Machine-learning estimates, not calculations

c-In2O3, first-neighbour pair formed by the Ni_i defect and C substituting for O / estimated HSE06 / binding energy evaluated at the conduction band's bottom: 1.16 eV
silicon, Al on Si's site next to interstitial Na / ML-HSE06 / binding energy for Al_Si(-1) + Na_i(+1) → Al_Si–Na_i(0): 0.57 eV
crystalline InGaZnO4, with Ga and Zn ordered in rows, Ca atom occupying a Zn site next to substitutional Na on the Ga sublattice / ML-estimated HSE06 / complex binding energy, Ca_Zn(0) + Na_Ga(-2) → Ca_Zn–Na_Ga(-2): 0 eV
bulk hexagonal BN, 1NN complex of interstitial Co with substitutional Ti on the B site / ML-predicted HSE06 / stabilization energy of the pair in Ti_B(0) + Co_i(+1) → Ti_B–Co_i(+1): 0.9 eV
2H-MoS2 (P63/mmc), complex of Al substituting for Mo and the S vacancy at nearest-neighbour separation / surrogate HSE06 / binding energy (positive if they attract) (Al_Mo(-1) + v_S(0) + h⁺ → Al_Mo–v_S(0)): 0.59 eV
monoclinic HfO2, Si replacing a Hf atom paired with a Li_i interstitial / estimated HSE06 / binding energy (Fermi level at the conduction band's bottom): 0.91 eV
rutile TiO2, interstitial H beside N substituting for O / surrogate HSE06 / pair binding energy for a Fermi level at the host's own trapped hole's level: -0.02 eV
zinc-blende GaAs, complex of aluminum in place of one gallium atom and a manganese atom occupying a gallium site / ML-predicted HSE06 / binding energy (positive if they attract) (Fermi level at the conduction band's bottom): 0.03 eV
baddeleyite (ZrO2), F on O's site next to Na on Zr's site / ML-estimated HSE06 / pair binding energy at total charge +2: 0.33 eV
α-Al2O3, B_Al-Fe_Al complex / ML-predicted HSE06 / binding energy (positive if they attract) (B_Al(+1) + Fe_Al(+1) → B_Al–Fe_Al(+2)): 0.35 eV
cubic InP (F-43m), Ga_P substitutional defect next to one N atom in place of a host P atom / surrogate HSE06 / binding energy for Ga_P(+2) + N_P(0) → Ga_P–N_P(+2): 0.46 eV
hafnon, HfSiO4, Cd occupying one Si site as a nearest neighbour of an empty Si lattice site / surrogate HSE06 / binding energy in the neutral charge state: 1.77 eV